Estimates, from a fitted model

For each compound: ML-estimated elastic constant c44 [GPa]; ML-estimated thermal conductivity [W m⁻¹ K⁻¹]; ML-estimated θ_D [kelvins]
KRbZnF4: 15 1.76 302
NdAlS0.06O2.94: 140 6.0 589
Ta3Pd: 69 9.2 267
Mn2Fe2O7: 90 7.2 591
Mn0.8Ho0.2: 63 4.39 325
Co2.925Ca0.081Cr0.0621Ni0.0069Gd1.9Si3O12: 57 2.57 497
Fe0.6Cu0.4: 77 52 368
CsF3Zn: 22 2.01 272